Neural-network predictions for possibly hypothetical materials.

We ran ML-r2SCAN+rVV10 on a bilayer of TcSSe (remark: this method failed a lab check) and found that its energy per unit area required to separate the layers is 0.34 J/m².

We ran ML-r2SCAN+rVV10 on a bilayer of TaTe₄Br (remark: this method failed a lab check) and found that its energy per unit area required to separate the layers is 0.30 J/m².